Machine-learning estimates, not calculations

{"compound": "4H-SiC", "space_group": "P63mc", "system": "vanadium (V, which isn't a vacancy) on C's site next to a vacancy of Si", "method": "estimated HSE06", "association energy for EF at the VBM (isolated defects minus complex) [eV]": 3.83}
{"compound": "m-hafnium oxide", "system": "complex of a H interstitial defect and a Ni interstitial defect (H_{i}–Ni_{i})", "method": "surrogate HSE06", "remark": "shallow levels aren't counted", "(3+/2+) level's depth below the conduction band minimum [eV]": 3.61}
{"compound": "InGaZnO4 (IGZO)", "space_group": "P2/m", "system": "complex of In-site Re and Zn-site W (Re_{In}–W_{Zn}), ordered arrangement of the alloy atoms", "method": "ML-predicted HSE06", "association energy for (Re_{In}–W_{Zn})^{5+} from Re_{In}^{2+} + W_{Zn}^{3+} (isolated defects minus complex) [eV]": -1.5}
{"compound": "wurtzite AlN", "space_group": "P63mc", "system": "Sn on Al's site next to Ta on Al's site", "method": "surrogate HSE06", "association energy for (Sn_{Al}–Ta_{Al})^{2-} from Sn_{Al}^{-} + Ta_{Al}^{-} (isolated defects minus complex) [eV]": 1.08}
{"compound": "beta-gallium oxide", "space_group": "C2/m", "system": "complex of Ga-site Fe and Ga-site Ti (Fe_{Ga}–Ti_{Ga})", "method": "surrogate HSE06", "association energy for (Fe_{Ga}–Ti_{Ga})^{-} from Fe_{Ga}^{-} + Ti_{Ga}^{0} (isolated defects minus complex) [eV]": 0.04}
{"compound": "zinc-blende ZnS", "system": "complex of Zn-site Ba and S-site F (Ba_{Zn}–F_{S})", "method": "ML-estimated HSE06", "association energy for neutral pair from neutral constituents (isolated defects minus complex) [eV]": 1.06}
{"compound": "wurtzite GaN", "space_group": "P63mc", "system": "Te on N's site next to interstitial N", "method": "ML-estimated HSE06", "association energy for (Te_{N}–N_{i})^{4+} from Te_{N}^{2+} + N_{i}^{2+} (isolated defects minus complex) [eV]": -0.8}
{"compound": "GaAs (gallium arsenide)", "system": "complex of a Ga-on-As antisite and Ga-site Ti (Ga_{As}–Ti_{Ga})", "method": "ML-estimated HSE06", "association energy for neutral pair from neutral constituents (isolated defects minus complex) [eV]": 1.05}
{"compound": "cubic yttrium oxide", "system": "complex of O-site C and O-site N (C_{O}–N_{O})", "method": "surrogate HSE06", "association energy for (C_{O}–N_{O})^{+} from C_{O}^{2+} + N_{O}^{-} (isolated defects minus complex) [eV]": 2.66}
{"compound": "α-alumina", "system": "complex of O-site C and O-site S (C_{O}–S_{O})", "method": "surrogate HSE06", "remark": "shallow levels aren't counted", "(4+/3+) level relative to the valence band maximum [eV]": 1.83}
{"compound": "alpha-quartz silica", "system": "complex of a Be interstitial defect and a K interstitial defect (Be_{i}–K_{i})", "method": "ML-HSE06", "association energy for (Be_{i}–K_{i})^{-} from Be_{i}^{0} + K_{i}^{-} (isolated defects minus complex) [eV]": 0.64}
{"compound": "HfZrO4 (HZO)", "space_group": "Pc", "system": "complex of Zr-site Al and Hf-site P (Al_{Zr}–P_{Hf}), ordered arrangement of the alloy atoms", "method": "estimated HSE06", "association energy for EF at midgap (isolated defects minus complex) [eV]": 0.63}
{"compound": "rutile titanium dioxide", "system": "complex of a Ti-on-O antisite and Ti-site Zr (Ti_{O}–Zr_{Ti})", "method": "ML-estimated HSE06", "association energy for (Ti_{O}–Zr_{Ti})^{6+} from Ti_{O}^{6+} + Zr_{Ti}^{0} (isolated defects minus complex) [eV]": 0.19}
{"compound": "cubic scandium oxide", "space_group": "Ia-3", "system": "complex of Sc-site Al and a Sc vacancy defect (Al_{Sc}–Vac_{Sc})", "method": "estimated HSE06", "association energy for neutral pair from neutral constituents (isolated defects minus complex) [eV]": 0.61}
{"compound": "ZrSiO4 (zirconium silicate)", "space_group": "I41/amd", "system": "complex of Si-site La and a Cu interstitial defect (La_{Si}–Cu_{i})", "method": "surrogate HSE06", "association energy for (La_{Si}–Cu_{i})^{0} from La_{Si}^{-} + Cu_{i}^{+} (isolated defects minus complex) [eV]": 0.8}
{"compound": "monoclinic ZrO2", "space_group": "P21/c", "system": "Al on Zr's site next to interstitial Cu", "method": "estimated HSE06", "association energy for neutral pair from neutral constituents (isolated defects minus complex) [eV]": 4.8}
{"compound": "Si (silicon)", "system": "complex of a substitutional Pt atom and a N interstitial defect (Pt_{Si}–N_{i})", "method": "ML-HSE06", "remark": "shallow levels aren't counted", "(0/−) level's depth below the conduction band minimum [eV]": 0.45}
{"compound": "h-boron nitride", "system": "complex of B-site C and B-site Zr (C_{B}–Zr_{B})", "method": "ML-predicted HSE06", "remark": "shallow levels aren't counted", "(0/−) level relative to the valence band maximum [eV]": 4.55}
{"compound": "bixbyite indium oxide", "space_group": "Ia-3", "system": "complex of In-site Hf and O-site S (Hf_{In}–S_{O})", "method": "ML-estimated HSE06", "association energy for EF at midgap (isolated defects minus complex) [eV]": -0.75}
{"compound": "rock-salt titanium carbide", "system": "Cr–vacancy pair moving on the Ti sublattice", "method": "estimated r2SCAN", "migration barrier [eV]": 5.18}
{"compound": "beta-Si3N4", "space_group": "P63/m", "system": "C on Si's site next to Mn on Si's site", "method": "ML-predicted HSE06", "association energy for (C_{Si}–Mn_{Si})^{4-} from C_{Si}^{2-} + Mn_{Si}^{2-} (isolated defects minus complex) [eV]": -0.68}
{"compound": "ZnTe (zinc telluride)", "system": "interstitial Zr (Zr_{i}) diffusion, +4 charge state", "method": "ML-r2SCAN", "migration barrier [eV]": 1.62}
{"compound": "rhombohedral lanthanum aluminate", "system": "complex of La-site Fe and Al-site Sn (Fe_{La}–Sn_{Al})", "method": "ML-HSE06", "association energy for (Fe_{La}–Sn_{Al})^{0} from Fe_{La}^{-} + Sn_{Al}^{+} (isolated defects minus complex) [eV]": 0.4}
{"compound": "ZnO (zinc oxide)", "system": "complex of O-site F and Zn-site Ti (F_{O}–Ti_{Zn})", "method": "ML-HSE06", "association energy for neutral pair from neutral constituents (isolated defects minus complex) [eV]": -0.71}